These calculated values have been blurred a little, so none is exact

## HfO2, -5 state of In on Hf moving with a neighbouring V_Hf, monoclinic
approximate HSE06 results
remark: The guest and the vacancy have formal charges of one sign, so they may repel, and be kept together only by the definition
diffusion barrier (along [0 0 1]): 3.17 eV

## wurtzite AlN, Y on Al's site next to a vacancy of N
approximate HSE06 results
stabilization energy of the pair in Y_Al(0) + v_N(-2) → Y_Al–v_N(-2): 1.81 eV

## C (space group Fd-3m), As_C-O_C complex
approximate HSE06 results
remark: As_C–O_C(0) has rearranged away from the named sites
transition level above valence band (+1/0): 1.65 eV

## hexagonal La2O3, silicon in place of one lanthanum atom paired with zirconium in place of one lanthanum atom
approximate HSE06 results
remark: the host may rearrange around Si_La–Zr_La(+3)
equilibrium binding energy at the host's own trapped hole's level: 0.61 eV

## BN (space group F-43m), Si_B-V_B pair
approximate HSE06 results
binding energy associated with Si_B(+1) + v_B(-2) → Si_B–v_B(-1): 1.96 eV

## bixbyite Sc2O3, substitutional Fe on the Sc sublattice diffusing with a Sc vacancy carrying total charge -3, unpaired electrons: 5
approximate r2SCAN results
migration barrier (in all three dimensions): 2.19 eV

## silicon, complex of Sb on the Si site and Zn replacing a Si atom
approximate HSE06 results
binding energy (positive if they attract) (Sb_Si(+1) + Zn_Si(-2) → Sb_Si–Zn_Si(-1)): 0.84 eV

## α-quartz SiO2 (space group P3221), vacant silicon site next to a H_i interstitial
approximate HSE06 results
remark: v_Si–H_i(-3) may not be converged
depth of the -2/-3 level below the CBM: 2.92 eV

## cubic Y2O3 (space group Ia-3), nearest-neighbor pair of substitutional Si on the Y sublattice and Al replacing an Y atom
approximate HSE06 results
remark: the host may rearrange around Al_Y–Si_Y(+3)
binding energy when E_F lies at the host's own trapped hole's level: 0.09 eV

## zinc-blende GaSb, Zn on Ga's site next to a vacancy of Ga
approximate HSE06 results
-2/-3 level relative to the VBM: 1.17 eV

## wurtzite ZnO (space group P63mc), substitutional N on the O site directly beside substitutional Li on the Zn site
approximate HSE06 results
remark: the host may rearrange around Li_Zn–N_O(+2)
ε(+2/-1) referenced to the valence band edge: 1.06 eV

## SrTiO3 (space group I4/mcm), interstitial Sn atom with charge +4, tetragonal
approximate HSE06 results
activation energy for migration (in all three dimensions): 2.25 eV

## wurtzite GaN, V_Ga defect immediately neighbouring interstitial H
approximate HSE06 results
-1/-2 ionization level above the VBM: 1.75 eV

## SiGe (space group F-43m), Zn_int, q = 0, ordered zinc-blende
approximate r2SCAN results
rate-limiting migration barrier (in all three dimensions): 1.33 eV

## beta-SiC, vacancy on the C sublattice paired with N occupying one C site at nearest-neighbour distance
approximate HSE06 results
binding energy of the +1 complex: -0.12 eV

## ZnS (space group F-43m), diffusing Ti interstitials in the +2 charge state, zinc-blende, unpaired electrons: 2
approximate r2SCAN results
diffusion barrier (in all three dimensions): 1.34 eV

## bixbyite In2O3, Mo on In's site next to Zn on In's site
approximate HSE06 results
E(+2/+1) − E_VBM: 2.06 eV

## monoclinic ZrO2, Ca on the Zr sublattice with the Ge-on-Zr substitution as its nearest neighbour
approximate HSE06 results
binding energy of the pair in charge state -2: 0.15 eV

## litharge-type SnO, interstitial F atom carrying total charge -1
approximate r2SCAN results
kinetic barrier to long-range diffusion (within the (0 0 1) plane): 0.19 eV

## bulk 2H-WS2, N_S substitution paired with a missing S atom
approximate HSE06 results
remark: N_S–v_S(-2) has its parts in two layers
charge-conserving binding energy for N_S(-1) + v_S(-1) → N_S–v_S(-2): -0.2 eV

## diamond-cubic Ge (space group Fd-3m), In at a Ge site beside an Al_Ge substitution
approximate HSE06 results
binding energy of the complex formed via Al_Ge(-1) + In_Ge(-1) → Al_Ge–In_Ge(-2): -0.14 eV

## zircon (ZrSiO4), La substituting for Zr paired with substitutional Y on the Zr site at nearest-neighbour distance
approximate HSE06 results
binding energy (positive if they attract) (La_Zr(0) + Y_Zr(-1) → La_Zr–Y_Zr(-1)): 0.23 eV

## 2H-MoS2, nearest-neighbor pair of N on the S site and N on the S site
approximate HSE06 results
remark: N_S–N_S(-2) has its parts in two layers
pair binding energy for a Fermi level at the conduction band's bottom: -0.36 eV

## anatase TiO2, Ge_int carrying total charge +4
approximate r2SCAN results
energy barrier for diffusion (excluding formation) (in all three dimensions): 1.9 eV

## sphalerite ZnSe, V_Se-H_i pair
approximate HSE06 results
binding energy when E_F lies at mid-gap: 1.97 eV

## InGaAs2 (space group P-4m2), migration of interstitial La, ordered zinc-blende, charge +3
approximate r2SCAN results
kinetic barrier to long-range diffusion (within the (0 0 1) plane): 1.12 eV

## rutile GeO2, silicon replacing a germanium atom next to silicon replacing a germanium atom
approximate HSE06 results
binding energy when E_F lies at mid-gap: -0.05 eV

## zinc-blende GaP, Cd in place of one Ga atom next to O substituting for P
approximate HSE06 results
binding energy of the neutral pair: 2.52 eV

## beta-Si3N4, magnesium on the silicon site beside carbon replacing a nitrogen atom
approximate HSE06 results
remark: C_N–Mg_Si can rearrange into a lower defect
ε(0/-1) − E_V: 1.09 eV

## HfZrO4 (space group Pc), Sc_Hf-W_Hf pair, an ordered alloy
approximate HSE06 results
transition level above valence band (0/-1): 3.92 eV

## β-Ga2O3 (space group C2/m), Zr at a Ga site paired with the Ga vacancy
approximate HSE06 results
remark: Zr_Ga–v_Ga(+2) can rearrange into a lower defect; the host may rearrange around Zr_Ga–v_Ga(+2); the host may rearrange around Zr_Ga–v_Ga(+1); Zr_Ga–v_Ga can rearrange into a lower defect
location of ε(+2/+1) above the valence band edge: 1.07 eV

## zinc-blende InP (space group F-43m), Zn on In's site next to interstitial H
approximate HSE06 results
binding energy (positive if they attract) (Zn_In(-1) + H_i(+1) → Zn_In–H_i(0)): 0.7 eV